Rough figures, taken from calculations and perturbed at random.

Result for YZn(110) on an AlInAs2(100) [zincblende (110)] substrate (remark: this method failed a lab check: work of separation), approximate r²SCAN+rVV10 level, work of separation: 2.06 J/m^2.
According to approximate HSE06, the complex binding energy (neutral pair from neutral constituents, positive means attraction) for the (S_N + S_N) complex in gallium nitride (GaN) equals about -0.53 eV.
In this work, the E(d = 3.57 Å) − E(nearest pair) for q = +4 (lowest found) for the (V_O + V_O) complex in rhombohedral LaAlO3 (R-3c, #167) at the approximate r²SCAN level is about 0.20 eV.
Property: complex binding energy (neutral pair from neutral constituents, positive means attraction); system: the (P_Si + H_i) complex in Si; approximate HSE06 value: about 1.73 eV.
Property: dopant energy at the interface relative to that in bulk Si0.75Ge0.25; system: Mg in place of Ge or Si at the interface of Si0.75Ge0.25 on Si(001) (1.69×10¹⁴ per cm²) (remark: the alloy is an ordered stand-in); approximate r²SCAN value: 0.1 eV.
For a crystalline Nb3TaN4/amorphous Al2O3 gate stack, with 4.5 interfacial O atoms per nm² (remark: a learned potential made the glass), we find the approximate r²SCAN work of separation W_sep without relaxation to be 3.6 J/m^2.
Approximate r²SCAN predicts the E_seg at the most stable site for Au in the Rh matrix (T = 600 K) to be about -0.8 eV.
Modelling Ti on Hf's site next to a vacancy of Hf in HfSiO4 (I41/amd) with approximate HSE06, one finds that the metastable trap depth E_c − E_t (0/-) is 5.0 eV.
For a system consisting of Te_Ge at the GaAs/Ge(001) heterointerface (1.55×10¹⁴/cm²), the approximate r²SCAN site energy when replacing a host atom in the third germanium atomic layer, with the main interface site taken as zero is 0.16 eV.
According to approximate r²SCAN, the segregation energy from bulk Si for Li in an interfacial interstitial site of the Si0.5Ge0.5/Si(111) heterostructure (0.65×10¹⁴/cm²) (remark: the alloy is an ordered stand-in) equals about -0.05 eV.
